Estimates, from a fitted model

For each compound: ML-estimated resistivity [μΩ cm]; ML-estimated volume per atom V₀ [Å³]; ML-estimated linear thermal expansion coefficient [10⁻⁶/K]; ML-estimated formation enthalpy [eV/atom]
In2 Sn2 Sr3: 130 33.2 18.4 -0.60
Ru3Ge6.8Al0.2: 140 15.78 10.8 -0.25
Ni0.16Hf1.84InC: 33 16.82 8.2 -0.77
Hf1 Si1 Sn1 Ti1: 52 18.30 9.8 -0.66
Ag1 Al3 S1: 31 18.43 14.6 -0.36
Fe1 La1 Sb1: 400 24.1 13.2 -0.74
Rh2 S1 Ti4: 220 15.07 10.0 -0.90
CePtMg3.06Zn0.94: 53 21.3 15.7 -0.54